Estimates, from a fitted model

# ML-estimated volume per atom [Å³/atom]; ML-estimated melting point [K]; ML-estimated Debye temperature Θ_D [K]
F7N3O9Sb2Tl4 is 16.3, 535, 168
Y0.92Nd0.08Al3 [No. 194] is 19.7, 1557, 431
Ga2CS is 15.9, 1559, 468
VNa5SO2 is 18.3, 1234, 348
CoP2H18Na4N2O9 [P-1] is 9.6, 580, 385
Ta2Sr5Sb2S15 is 24, 1281, 242
W3Ag2ZrO12 is 12.8, 1322, 303
BaMnSiO4 is 14.8, 1688, 392
AlSr3Na3Sb4 [No. 186] is 32, 1231, 216
Mn4Y2Ba2O11 is 12.5, 1959, 440
Eu2Zr0.08Ti0.92O5 is 13.9, 2224, 398
LaIr6.25Pd0.75 is 16.8, 2220, 263
Ba2PS3N is 24, 1417, 226
Bi0.7Sb0.3FeO2F2 is 13.1, 1198, 340
CuSrSiH2O5 is 10.9, 1245, 446
Pb9Os3Se2O9 is 18.8, 1195, 177
ZrK3H2SeO5F5 is 14.9, 779, 279
Cu3Mn4GdO12 is 9.6, 1616, 559
Cd2Sb0.06As0.94O4F is 13.6, 1405, 310
Zn2Rb2Se3O12 is 15.7, 910, 276
CdSn2MgAs4 is 27, 999, 244
CdNb2P6O21 is 14.1, 1154, 409
SrLaCoEuO5 is 13.7, 1964, 363
Bi2CdSe4 is 28, 1040, 171
CrF9Br3N3 is 17.8, 298, 169
Ni5S4Br2O12 is 14.0, 1161, 350
MnNi2Se4 [Fd-3m] is 18.2, 1057, 251
Cs2Nb6CdCl18 [R-3] is 25, 925, 195
Co2ZnAs2 [No. 164] is 14.5, 1166, 315
As2Ag2W3O14 is 13.1, 1042, 282
Ru3Nb15O14 is 12.6, 2045, 434
W3Tl3Y2LiO14 is 14.8, 1229, 271